Neural-network predictions for known or invented materials

We ran ML-r2SCAN+rVV10 on the 4H silicon carbide (0001)A/cubic boron arsenide (111)B interface and found that its interface dipole barrier is -0.84 eV. When the tetragonal magnesium germanium arsenide (001)/hexagonal zinc sulfide (10-10) [4H polytype] interface, lattice match 4 is calculated with ML-r2SCAN+rVV10, the interface dipole barrier is -0.40 eV. When the cubic sodium telluride (111)/cubic K3OI (110) interface is calculated with ML-r2SCAN+rVV10, the interface dipole barrier is 1.48 eV. When P42/mnm GeO2(110) on P-4m2 InGaAs2(100) [zincblende (110)], fit 4 is calculated with ML-r2SCAN+rVV10, the interface dipole barrier is 1.42 eV. When the cubic zinc telluride (100)/cubic VFeSb (110) interface is calculated with ML-r2SCAN+rVV10, the interface dipole barrier is 0.31 eV. We ran ML-r2SCAN+rVV10 on the orthorhombic platinum silicide (101)/rhombohedral aluminum fluoride (10-14) interface and found that its interface dipole barrier is -1.66 eV. We ran ML-r2SCAN+rVV10 on the tetragonal Na4OI2 (001)/tetragonal barium titanate (100) interface and found that its interface dipole barrier is -0.34 eV. We ran ML-r2SCAN+rVV10 on the tetragonal silver gallium telluride (101)/monoclinic calcium dialuminate (100) interface and found that its interface dipole barrier is 0.87 eV. We ran ML-r2SCAN+rVV10 on the cubic gallium antimonide (100)/cubic copper niobium selenide (110) interface, lattice match 4 and found that its interface dipole barrier is 0.27 eV. We ran ML-r2SCAN+rVV10 on the hexagonal Nb3S4 (11-20)/tetragonal zinc gallium selenide (100) interface and found that its interface dipole barrier is -0.54 eV. We ran ML-r2SCAN+rVV10 on the tetragonal zirconium silicon selenide (001)/trigonal calcium magnesium nitride (10-11) interface and found that its interface dipole barrier is 1.51 eV. We ran ML-r2SCAN+rVV10 on P-3m1 MgI2(0001) on P3221 SiO2(10-11), fit 2 and found that its interface dipole barrier is -1.59 eV.